Machine-learning estimates, not calculations

ML-HSE06 run on wurtzite BeO [P6₃mc], indium on the beryllium site next to sulfur on the oxygen site (InBe–SO) (remark: shallow levels aren't counted) finished: transition level above valence band (-1/-3) = 9.17 eV
ML-HSE06 run on HfSiO₄ [I4₁/amd], barium on the hafnium site next to strontium on the hafnium site (BaHf–SrHf) (remark: shallow levels aren't counted) finished: transition level above valence band (0/-2) = 1.23 eV
surrogate HSE06 run on ferroelectric orthorhombic HfO₂, interstitial cobalt atom next to an interstitial lithium atom (Coᵢ–Liᵢ) (remark: shallow levels aren't counted) finished: transition level above valence band (0/-2) = 5.5 eV
estimated HSE06 run on AlN, sulfur on the nitrogen site next to an interstitial lithium atom (S_{N}–Liᵢ) (remark: shallow levels aren't counted) finished: transition level above valence band (+1/0) = 4.73 eV
surrogate HSE06 run on c-In₂O₃, niobium on the indium site next to antisite oxygen on the indium sublattice (NbIn–OIn) (remark: shallow levels aren't counted) finished: transition level above valence band (+1/0) = 2.55 eV
surrogate HSE06 run on cuprite (Cu₂O), lutetium on the copper site next to sodium on the copper site (LuCu–NaCu) (remark: shallow levels aren't counted) finished: transition level above valence band (+2/+1) = 1.26 eV
ML-HSE06 run on ordered Hf₀.₅Zr₀.₅O₂ [Pc], phosphorus on the zirconium site next to titanium on the hafnium site (PZr–TiHf), chemically ordered alloy (remark: shallow levels aren't counted) finished: transition level above valence band (0/-2) = 4.44 eV
ML-predicted HSE06 run on h-BN [P63/mmc], P on B's site next to Zn on B's site (remark: shallow levels aren't counted) finished: transition level above valence band (+1/0) = 3.84 eV
ML-predicted HSE06 run on monoclinic Ga₂O₃, molybdenum on the gallium site next to an interstitial lithium atom (Mo_{Ga}–Liᵢ) (remark: shallow levels aren't counted) finished: transition level above valence band (+4/+3) = 1.05 eV
ML-estimated HSE06 run on Si, manganese at a substitutional site next to an interstitial hydrogen atom (Mn_{Si}–Hᵢ) (remark: shallow levels aren't counted) finished: transition level above valence band (+1/0) = 0.24 eV
surrogate HSE06 run on ZnO, indium on the zinc site next to the oxygen self-interstitial (In_{Zn}–Oᵢ) (remark: shallow levels aren't counted) finished: transition level above valence band (+1/0) = 2.43 eV
ML-estimated HSE06 run on Si2N2O [Cmc21], Zr on Si's site next to interstitial F (remark: shallow levels aren't counted) finished: transition level above valence band (0/-1) = 1.1 eV
surrogate HSE06 run on rutile SnO₂, interstitial carbon atom next to an interstitial hydrogen atom (Cᵢ–Hᵢ) (remark: shallow levels aren't counted) finished: transition level above valence band (+3/+1) = 1.89 eV
estimated HSE06 run on m-ZrO₂, calcium on the zirconium site next to gallium on the oxygen site (CaZr–GaO) (remark: shallow levels aren't counted) finished: transition level above valence band (-2/-3) = 3.82 eV
surrogate HSE06 run on GaP, selenium on the phosphorus site next to an interstitial chlorine atom (Se_{P}–Clᵢ) (remark: shallow levels aren't counted) finished: transition level above valence band (+2/0) = 0.67 eV
surrogate HSE06 run on corundum (Al₂O₃), calcium on the aluminum site next to an interstitial nitrogen atom (Ca_{Al}–Nᵢ) (remark: shallow levels aren't counted) finished: transition level above valence band (+2/+1) = 0.88 eV
surrogate HSE06 run on CuAu-I ordered InGaAs2 [P-4m2], vacancy of As next to a vacancy of As, an ordered alloy (remark: shallow levels aren't counted) finished: transition level above valence band (+2/+1) = 0.5 eV
ML-estimated HSE06 run on rutile TiO₂ [P4₂/mnm], niobium on the titanium site next to rhenium on the titanium site (NbTi–ReTi) (remark: shallow levels aren't counted) finished: transition level above valence band (0/-1) = 3.31 eV
ML-estimated HSE06 run on wurtzite GaN [P63mc], vacancy of Ga next to interstitial Cu (remark: shallow levels aren't counted) finished: transition level above valence band (+1/0) = 0.55 eV
surrogate HSE06 run on cubic diamond (C), nickel-vacancy complex (NiC–VC) (remark: shallow levels aren't counted) finished: transition level above valence band (+1/0) = 0.67 eV
ML-estimated HSE06 run on beta-Si₃N₄ [P6₃/m], calcium on the silicon site next to zinc on the silicon site (CaSi–ZnSi) (remark: shallow levels aren't counted) finished: transition level above valence band (+1/0) = 0.27 eV
ML-HSE06 run on cubic BAs [F-43m], As on B's site next to La on B's site (remark: shallow levels aren't counted) finished: transition level above valence band (+2/+1) = 0.87 eV
surrogate HSE06 run on InP, arsenic on the indium site next to fluorine on the phosphorus site (AsIn–FP) (remark: shallow levels aren't counted) finished: transition level above valence band (+2/+1) = 0.94 eV
ML-predicted HSE06 run on 4H-SiC [P6₃mc], indium on the carbon site next to titanium on the silicon site (InC–TiSi) (remark: shallow levels aren't counted) finished: transition level above valence band (0/-1) = 1.71 eV